{"formula": "K3PO4", "sg": "Pmn21", "xc": "ML-r²SCAN", "optical permittivity ε_opt": 2.28}